props['Sr3Er4O9 (R3)']['ML-estimated lattice constant'] = '6.75 Å'

ZrCuGe (No. 129) is characterized by a room-temperature ML-estimated lattice parameter a of 0.3767 nm.